Learned estimates of DFT results for real and hypothetical materials:

[ML-DFT-r2SCAN] La8MnGa2N5 (lanthanum manganese gallium nitride) in Pmma, No. 51: estimated E_gap = 0.00 eV
[ML-r²SCAN+U] Ag6NiF8 in Pbam: G = 14.1 GPa
[ML-DFT-r2SCAN] MgZnSiO4 in I212121: E_form = -2.62 eV/atom
[an ML model of the study of adsorption in HSE06+D4 (starting from r²SCAN's structures)] intermetallic MgPtZn2(112) surface in I4/mmm, No. 139: E_ads(H) from HSE06+D4 = -0.34 eV